Estimates, from a fitted model

# ML-estimated volume per atom [Å³]; ML-estimated enthalpy of formation [eV per atom]; ML-estimated bulk modulus [GPa]
SnBa2RbSe4Cl: 32.4 -1.7 23.2
In0.52Sn0.48F3.5: 14.08 -2.7 25.9
Zn13Nb3: 15.22 -0.19 112
GaKS2O6: 14.43 -1.8 31.9
KPtC2NO4: 15.88 -1.1 23.8
tetragonal CsGaC4N4 (I4_1/a): 22.7 0.00 10.8
In2Cd2Rb6Si9O26: 15.01 -2.7 67
P18H18N8Pd: 13.97 -0.10 15.5